Output of a DFT surrogate for materials that may not exist (not simulated directly).

ML-r²SCAN+rVV10 predicts that amorphous Ga36In35Zn29 oxide (remark: a learned potential made the glass) has an elastic modulus (E) of 104 GPa.
an ML model of the study of a defect (r²SCAN, against HSE06's band edges) gives the Ag_i defect in SrFe2Al2TiO9 (space group P3c1) (remark: further charges may be stable) a defect formation energy at mid-gap under the most favorable growth conditions of 4.24 eV.